A fitted model's guesses for possibly hypothetical materials

formula & symmetry & method & static dielectric constant ε_0 \\
\hline
Ti24O47(O2) & Amm2 & ML-DFT (r2SCAN) & 65 \\
Ta2As4O15 & P21 & ML-DFT (r2SCAN) & 10 \\
ZnSn(BO3)2 & R-3 & ML-r2SCAN+U and HSE06 & 10 \\
MgHPO3·H2O & Ama2 & ML-r2SCAN, with HSE06's ε∞ & 4.8 \\
Cs3V5O14 & R3 & ML-DFT (r2SCAN) & 11 \\
AcZn2VN4 & Pnma & ML-DFT (r2SCAN) & 23 \\
lithium trivanadate & C2/c & ML-DFT (r2SCAN) & 22 \\
AGS & I-42d & ML-r2SCANh & 9 \\